ML estimates (not simulated directly):

ML-r²SCAN+rVV10 run on Sr(111)/zircon-structured ScPO₄(100) interface (remark: this method failed a lab check) finished: interface separation energy = 0.90 J/m2